1. junction between Hg0.0625Zn0.6875Cd0.25Se and Zn0.6875Mg0.3125Se0.5625Te0.4375 (substrate: Hg0.4375Cd0.5625S(001)): ML-HSE06 + spin-orbit coupling (remark: this method failed a lab check) conduction-band offset (Zn0.6875Mg0.3125Se0.5625Te0.4375 minus Hg0.0625Zn0.6875Cd0.25Se) 0.71 eV
2. junction between InGaSb (31.25% In) and In0.3125Al0.5Ga0.1875As (substrate: InP(001)): ML-HSE06 + spin-orbit coupling (remark: this method failed a lab check) conduction-band offset (In0.3125Al0.5Ga0.1875As minus In0.3125Ga0.6875Sb) -0.15 eV
3. Si0.53125Ge0.34375Sn0.125/Si on Si0.25Ge0.75(001): ML-HSE06 + spin-orbit coupling (remark: this method failed a lab check) conduction-band offset (Si minus Si0.53125Ge0.34375Sn0.125) -0.54 eV
4. junction between InGaAs (6.25% In) and InAlP (12.5% In) (substrate: GaAs(001)): ML-HSE06 + spin-orbit coupling (remark: this method failed a lab check) conduction-band offset (In0.125Al0.875P minus In0.0625Ga0.9375As) -0.11 eV
5. junction between In0.5Al0.25Ga0.25As and In0.6875Al0.25Ga0.0625P0.375Sb0.625 (substrate: GaSb(001)): ML-HSE06 + spin-orbit coupling (remark: this method failed a lab check) conduction-band offset (In0.6875Al0.25Ga0.0625P0.375Sb0.625 minus In0.5Al0.25Ga0.25As) 0.46 eV
6. junction between AlGaAs (43.75% Al) and ZnMgS (6.25% Zn) (substrate: GaAs(001)): ML-HSE06 + spin-orbit coupling (remark: this method failed a lab check) conduction-band offset (Zn0.0625Mg0.9375S minus Al0.4375Ga0.5625As) 0.01 eV
7. junction between Mg0.125Cd0.1875Zn0.6875O and MgZnO (25% Mg) (substrate: Mg0.1875Zn0.8125O(0001)): ML-HSE06 + spin-orbit coupling (remark: this method failed a lab check) conduction-band offset (Mg0.25Zn0.75O minus Mg0.125Cd0.1875Zn0.6875O) 0.62 eV
8. junction between Hg0.25Cd0.75S0.8125Se0.1875 and InGaP (93.75% In) (substrate: InP(001)): ML-HSE06 + spin-orbit coupling (remark: this method failed a lab check) conduction-band offset (In0.9375Ga0.0625P minus Hg0.25Cd0.75S0.8125Se0.1875) 0.48 eV
9. junction between GaAsP (75% P) and Al0.5Ga0.5As0.0625P0.9375 (substrate: GaP(001)): ML-HSE06 + spin-orbit coupling (remark: this method failed a lab check) conduction-band offset (Al0.5Ga0.5As0.0625P0.9375 minus GaAs0.25P0.75) -0.30 eV
10. In0.4375Al0.375Ga0.1875As/Al0.625Ga0.375As0.4375Sb0.5625 on GaAs(001): ML-HSE06 + spin-orbit coupling (remark: this method failed a lab check) conduction-band offset (Al0.625Ga0.375As0.4375Sb0.5625 minus In0.4375Al0.375Ga0.1875As) 0.21 eV
11. In0.125Al0.375Ga0.5N/In0.125Ga0.875N on AlN(0001): ML-HSE06 + spin-orbit coupling (remark: this method failed a lab check) conduction-band offset (In0.125Ga0.875N minus In0.125Al0.375Ga0.5N) -0.39 eV
12. In0.75Al0.25As0.75Sb0.25/In0.5625Al0.4375Sb on InP(001): ML-HSE06 + spin-orbit coupling (remark: this method failed a lab check) conduction-band offset (In0.5625Al0.4375Sb minus In0.75Al0.25As0.75Sb0.25) 0.59 eV
13. In0.0625Ga0.9375As0.8125P0.1875/GaAs0.25P0.6875Sb0.0625 on GaAs(001): ML-HSE06 + spin-orbit coupling (remark: this method failed a lab check) conduction-band offset (GaAs0.25P0.6875Sb0.0625 minus In0.0625Ga0.9375As0.8125P0.1875) 0.19 eV
14. junction between AlAsP (37.5% P) and ZnMgSe (18.75% Zn) (substrate: In0.375Al0.625As(001)): ML-HSE06 + spin-orbit coupling (remark: this method failed a lab check) conduction-band offset (Zn0.1875Mg0.8125Se minus AlAs0.625P0.375) 0.31 eV
15. InAs0.1875P0.8125/Si0.90625Sn0.09375 on InP(001): ML-HSE06 + spin-orbit coupling (remark: this method failed a lab check) conduction-band offset (Si0.90625Sn0.09375 minus InAs0.1875P0.8125) -0.22 eV
16. junction between aluminum antimonide and HgZnTe (62.5% Hg) (substrate: InAs(001)): ML-HSE06 + spin-orbit coupling (remark: this method failed a lab check) conduction-band offset (Hg0.625Zn0.375Te minus AlSb) -0.89 eV
17. junction between InGaAs (56.25% In) and silicon (substrate: Ge(110)): ML-HSE06 + spin-orbit coupling (remark: this method failed a lab check) conduction-band offset (Si minus In0.5625Ga0.4375As) -0.04 eV
18. junction between InGaN (37.5% In) and InAlN (12.5% In) (substrate: GaN(0001)): ML-HSE06 + spin-orbit coupling (remark: this method failed a lab check) conduction-band offset (In0.125Al0.875N minus In0.375Ga0.625N) 1.57 eV
19. In0.3125Al0.6875P/GaAs on GaAs(110): ML-HSE06 + spin-orbit coupling (remark: this method failed a lab check) conduction-band offset (GaAs minus In0.3125Al0.6875P) -0.05 eV
20. junction between Al0.375Ga0.625As0.4375Sb0.5625 and AlGaSb (18.75% Al) (substrate: InAs(001)): ML-HSE06 + spin-orbit coupling (remark: this method failed a lab check) conduction-band offset (Al0.1875Ga0.8125Sb minus Al0.375Ga0.625As0.4375Sb0.5625) 0.20 eV
21. In0.75Ga0.25As0.1875P0.8125/In0.75Al0.0625Ga0.1875P on GaSb(110): ML-HSE06 + spin-orbit coupling (remark: this method failed a lab check) conduction-band offset (In0.75Al0.0625Ga0.1875P minus In0.75Ga0.25As0.1875P0.8125) 0.13 eV
22. junction between gallium arsenide and GaAsP (18.75% P) (substrate: GaAs0.8125P0.1875(001)): ML-HSE06 + spin-orbit coupling (remark: this method failed a lab check) conduction-band offset (GaAs0.8125P0.1875 minus GaAs) 0.10 eV
23. In0.625Ga0.375As0.9375P0.0625/In0.25Al0.625Ga0.125As on InP(001): ML-HSE06 + spin-orbit coupling (remark: this method failed a lab check) conduction-band offset (In0.25Al0.625Ga0.125As minus In0.625Ga0.375As0.9375P0.0625) 0.77 eV
24. In0.3125Al0.6875As0.3125P0.6875/In0.3125Al0.6875As0.375Sb0.625 on In0.875Al0.125As(001): ML-HSE06 + spin-orbit coupling (remark: this method failed a lab check) conduction-band offset (In0.3125Al0.6875As0.375Sb0.625 minus In0.3125Al0.6875As0.3125P0.6875) 0.53 eV